Properties predicted by machine learning (not calculations).

ML-r2SCAN gives Ag<sub>5</sub>Au<sub>6</sub>Sb in Immm a compression modulus of 117 GPa.
ML-HSE06 predicts that a-As–Sb–Se (12 at.% As, 30 at.% Sb and 58 at.% Se) (remark: a learned potential made the glass) has an estimated E<sub>g</sub> (without band tails) of 1.85 eV.
ML-r2SCAN gives Al3Re on amorphous Al2O3 (remark: a learned potential made the glass) an unrelaxed work of separation of 1.72 J m-2.
ML-HSE06 gives CaYAlO<sub>4</sub> (CALYO) in I4mm an estimated E<sub>g</sub> of 5.04 eV.
ML-r2SCAN with HSE06 band edges gives Cu on Sn's site in NaCuSnTe2 in Pnma (remark: further charges may be stable) a (0/-) level relative to the valence band maximum of 0.01 eV.
ML-r2SCAN+rVV10 gives the (301) GaSbAs<sub>2</sub> surface in Pnma an E<sub>vac</sub> − E<sub>VBM</sub> of 4.91 eV.
ML-HSE06 gives MnMo(AsO<sub>4</sub>)<sub>2</sub> in C2/c an estimated E<sub>g</sub> of 1.87 eV.
ML-r2SCAN predicts that Sc<sub>8</sub>BiSb<sub>7</sub>S<sub>24</sub> in R-3 (300 K) has a phonon thermal conductivity of the isotopically pure crystal of 1.57 W/m·K.